compound	space group	system	method	remark	result
LaPtSb	P-6m2	-	ML-r2SCAN	-	incompressibility 96 GPa
(100) Sr2Ru3B5 surface	C2	-	ML-r2SCAN	-	WF 2.64 eV
CuRePbO4	P-1	-	ML-r2SCAN	-	conduction-band effective mass 1.66 m_0
MgF2	Fm-3m	-	ML-r²SCAN+rVV10	-	incompressibility 119 GPa
(NH4)2TiP4O13	P-1	interstitial Li, in the growth that favours it most	ML-r²SCAN+rVV10 with HSE06 band edges	further charges may be stable	defect formation energy E^f for a mid-gap Fermi level -0.04 eV
melt-quenched amorphous Si-Ca-Sr-B-O-N (cation ratio Si:Ca:Sr:B = 61:17:16:6, N/(N+O) = 0.09)	-	-	ML-r²SCAN+rVV10	a learned potential made the glass	density 2.93 g/cc
LiO2RuH7	P6_3/mmc	antisite oxygen on the lithium sublattice	ML-HSE06	further charges may be stable	ε(0/1+) − E_v 1.21 eV
BaIn2Se2	R-3m	-	ML-r2SCAN	-	average linear thermal expansion coefficient at 300 K 18.8 ×10⁻⁶ K⁻¹
Ca8La6Fe2HF3	C2/m	-	ML-r2SCAN	-	estimated E_g 0.00 eV
HgCdO2	R-3m	carbon-for-oxygen substitution	ML-r²SCAN with HSE06 band edges	further charges may be stable	ε(0/1+) − E_v 1.34 eV
Ba3B6O11F2	P2_1	neutral barium vacancy, Ba-rich	ML-r2SCAN	-	defect formation enthalpy ΔH_f 11.17 eV
AuAl2(111)/1L-ZrS3 contact	-	-	ML-r²SCAN+rVV10 with HSE06 band edges	this method failed a lab check	n-type SBH 0.18 eV
Hf3TaC4	Cmmm	(010) surface	an ML model of the study of adsorption in HSE06 (starting from r²SCAN's structures)	-	hydrogen adsorption energy calculated with the HSE06 hybrid functional -0.32 eV
amorphous P27Ge22Se51	-	-	ML-r2SCAN	a learned potential made the glass	low-frequency dielectric constant 10.6
MgY/Ge(110) Schottky contact	-	-	ML-r²SCAN with HSE06 band edges	this method failed a lab check	n-type SBH 0.58 eV
SnSb2O6	Cc	-	ML-HSE06	-	estimated E_g 2.24 eV
Al(100) deposited on GaP(110)	-	-	ML-r²SCAN+rVV10 with HSE06 band edges	this method failed a lab check	n-type SBH 1.14 eV
Pt2Ga3/Si(100) Schottky contact, with Er segregated at the interface	-	-	ML-r2SCAN	-	interfacial energy σ 0.23 J m⁻²
UInAgMoCl9	P2_12_12_1	-	ML-r²SCAN+U	-	conduction-band effective mass 20.4 m_0
film of Ga(010) on YAlO3(100)	-	-	ML-r²SCAN+rVV10	this method failed a lab check	ideal work of separation 1.06 J m⁻²
BaHf0.75Ti0.25O3/AgNbO3 on AgTa0.25Nb0.75O3(001)	-	-	an ML model of a dielectric-dependent hybrid + spin-orbit coupling	this method failed a lab check	valence band lineup (first layer measured from the second layer) -0.95 eV
bilayer NaB(OH)4	-	-	ML-r²SCAN+rVV10	this method failed a lab check	W_sep 0.563 J m⁻²
olivine Fe2GeS4	-	-	ML-HSE06	-	optical dielectric constant 6.80
NaMoO3	Pnma	-	ML-HSE06	-	estimated E_g 0.00 eV